compound & symmetry & case & functional & remark & result \\
\hline
CdP & Pbca & single P ↔ Cd site swap, charge: 0 & ML-r2SCAN & - & site-exchange energy for two neighboring atoms 2.77 eV \\
Nd2RuC4 & Ibam & (010)-oriented surface & ML-r2SCAN & - & work function 2.25 eV \\
BaMgF5 & P-1 & - & ML-r2SCAN & - & mh 8.4 m_e \\
Gd(SeO4)(OH) & P21/c & - & ML-r2SCAN & without LO-TO splitting & maximum zone-center phonon frequency (no LO-TO splitting) 3756 1/cm \\